| crystal | symmetry | functional | shear modulus [GPa] |
|---|---|---|---|
| barium molybdate (BaMoO4) | I4_1/a | ML-r²SCAN+U | 26 |